Estimated by a model fitted to DFT

ML-r2SCAN+rVV10 predicts that an Al(111)/YPd3(111) stack has an ideal work of separation of 3.38 J/m^2.
ML-r2SCAN+rVV10 predicts that a ThO2(110)/KYS2(10-14) stack has an ideal work of separation of 1.24 J/m^2.
ML-r2SCAN+rVV10 predicts that a CoGe2(201)/LaRh(010) stack has an ideal work of separation of 2.3 J/m^2.
ML-r2SCAN+rVV10 predicts that a Pr2O2S(01-11)/Sb2S3(101) stack has an ideal work of separation of 0.58 J/m^2.
ML-r2SCAN+rVV10 predicts that Fm-3m Co2MnGe(110) on P-4m2 AlInP2(100) [zincblende (110)] (remark: this method failed a lab check: work of separation) has an ideal work of separation of 2.52 J/m^2.
ML-r2SCAN+rVV10 predicts that a MgPd(110)/GaSb(110) stack (remark: this method failed a lab check: work of separation) has an ideal work of separation of 1.48 J/m^2.
ML-r2SCAN+rVV10 gives a ZnF2(110)/TiO2(110) [P42/mnm] stack an ideal work of separation of 0.44 J/m^2.
ML-r2SCAN+rVV10 predicts that a ZrIr3(100)/HgCdTe2(001) [zincblende (100)] stack (remark: this method failed a lab check: work of separation) has an ideal work of separation of 2.49 J/m^2.
ML-r2SCAN+rVV10 gives Pn-3m Cu2O(110) on Fm-3m Mg2Sn(111) an ideal work of separation of 1.92 J/m^2.
ML-r2SCAN+rVV10 predicts that Pm-3m Sc3InN(110) on Pnma GdScO3(100) (remark: this method failed a lab check: work of separation) has an ideal work of separation of 1.89 J/m^2.
ML-r2SCAN+rVV10 gives a Ba2Nb5O9(001)/cubic CsPbBr3(100) stack (remark: this method failed a lab check: work of separation) an ideal work of separation of 0.98 J/m^2.
ML-r2SCAN+rVV10 gives an Y2C(10-14)/SrSiO3(11-1) stack (remark: this method failed a lab check: work of separation) an ideal work of separation of 0.95 J/m^2.
ML-r2SCAN+rVV10 predicts that a TmMg(100)/Co2FeAl(100) stack has an ideal work of separation of 3.64 J/m^2.
ML-r2SCAN+rVV10 gives a RbYS2(11-20)/MgAl2Se4(0001) stack an ideal work of separation of 0.25 J/m^2.
ML-r2SCAN+rVV10 gives a Cs(110)/BaCeO3(001) stack (remark: this method failed a lab check: work of separation) an ideal work of separation of 0.51 J/m^2.
ML-r2SCAN+rVV10 gives Fm-3m Ag(100) on Pn-3m Ag2O(100) (remark: this method failed a lab check: work of separation) an ideal work of separation of 2.03 J/m^2.
ML-r2SCAN+rVV10 predicts that a LaTe(100)/V5Si3(100) stack has an ideal work of separation of 2.36 J/m^2.
ML-r2SCAN+rVV10 gives Im-3m Ta(100) on P21/c TaON(100) (remark: this method failed a lab check: work of separation) an ideal work of separation of 3 J/m^2.
ML-r2SCAN+rVV10 predicts that an YSb(100)/Ba2PdF6(100) stack (remark: this method failed a lab check: work of separation) has an ideal work of separation of 1.56 J/m^2.
ML-r2SCAN+rVV10 gives P6/mmm NbAu2(10-10) on P-3m1 SrMg2As2(10-11) (remark: this method failed a lab check: work of separation) an ideal work of separation of 1.76 J/m^2.
ML-r2SCAN+rVV10 gives a LaNi2(100)/ScPt(110) stack an ideal work of separation of 2.48 J/m^2.
ML-r2SCAN+rVV10 gives a TaSb2(10-1)/KAuO2(001) stack (remark: this method failed a lab check: work of separation) an ideal work of separation of 0.38 J/m^2.
ML-r2SCAN+rVV10 predicts that P6/mmm YSi2(10-11) on I41md TaAs(101) has an ideal work of separation of 2.05 J/m^2.
ML-r2SCAN+rVV10 predicts that a hexagonal C(0001)/AgGaSe2(101) stack (remark: this method failed a lab check: work of separation) has an ideal work of separation of 0.24 J/m^2.